{"formula": "Mg₆UMoN₈ (magnesium uranium molybdenum nitride)", "sg": "No. 6", "xc": "ML-r2SCAN", "electron Frohlich coupling": 4.4}
{"formula": "BeCl₂ (beryllium chloride)", "sg": "No. 72", "xc": "ML-r²SCAN+rVV10 and r²SCAN", "electron Frohlich coupling": 1.11}